Rough figures, taken from calculations and perturbed at random

1. monoclinic HfO2, Si incorporated on the Hf sublattice complexed with the N interstitial: approximate HSE06 (remark: N_i can rearrange into a lower defect) binding energy (positive if they attract) (between neutral defects) 1.41 eV
2. InGaZnO4 (space group #10), W incorporated on the In sublattice complexed with an In vacancy defect, an ordered alloy: approximate HSE06 (remark: W_In(+3) may not be converged) binding energy (positive if they attract) (W_In(+3) + v_In(-3) → W_In–v_In(0)) 3.87 eV
3. 4H-SiC (space group #186), Si vacancy defect complexed with a Si vacancy defect: approximate HSE06 (remark: v_Si–v_Si(0) can rearrange into a lower defect; v_Si can rearrange into a lower defect) binding energy (positive if they attract) (Fermi level at mid-gap) -0.11 eV
4. low quartz (SiO2), P incorporated on the Si sublattice complexed with the F interstitial: approximate HSE06 (remark: the host may rearrange around P_Si–F_i(-2); F_i can rearrange into a lower defect) binding energy (positive if they attract) (P_Si(-1) + F_i(-1) → P_Si–F_i(-2)) 0.16 eV
5. 2H-AlN, Li incorporated on the Al sublattice complexed with the H interstitial: approximate HSE06 binding energy (positive if they attract) (Li_Al(-2) + H_i(+1) → Li_Al–H_i(-1)) 2.51 eV
6. zircon-type HfSiO4, F incorporated on the O sublattice complexed with a Si vacancy defect: approximate HSE06 (remark: F_O–v_Si can rearrange into a lower defect; v_Si(-4) may not be converged; v_Si can rearrange into a lower defect) binding energy (positive if they attract) (F_O(+1) + v_Si(-4) → F_O–v_Si(-3)) 3.04 eV
7. hexagonal BN, Al incorporated on the B sublattice complexed with Si incorporated on the B sublattice: approximate HSE06 binding energy (positive if they attract) (Al_B(0) + Si_B(0) → Al_B–Si_B(0)) 0.78 eV
8. zinc-blende GaAs (space group F-43m), Zn on Ga's site next to interstitial H: approximate HSE06 binding energy (positive if they attract) (Zn_Ga(-1) + H_i(+1) → Zn_Ga–H_i(0)) 0.8 eV
9. rutile SnO2 (space group P42/mnm), F on O's site next to a vacancy of Sn: approximate HSE06 (remark: F_O–v_Sn(+2) can rearrange into a lower defect; the host may rearrange around F_O–v_Sn(+2); a lower state of F_O–v_Sn(+2) may be missing; F_O–v_Sn can rearrange into a lower defect; v_Sn(0) can rearrange into a lower defect; the host may rearrange around v_Sn(0); v_Sn can rearrange into a lower defect) binding energy (positive if they attract) (F_O(+1) + v_Sn(0) + h⁺ → F_O–v_Sn(+2)) 2.25 eV
10. beta-Si3N4, Ti incorporated on the Si sublattice complexed with a N vacancy defect: approximate HSE06 binding energy (positive if they attract) (Ti_Si(-1) + v_N(-2) → Ti_Si–v_N(-3)) 1.42 eV
11. diamond cubic Si, substitutional P atom complexed with a substitutional Sb atom: approximate HSE06 binding energy (positive if they attract) (between neutral defects) 0.47 eV